Near room temperature, the ML-estimated linear thermal expansion coefficient of CoAl0.75Si0.25 is 11.2 10⁻⁶/K.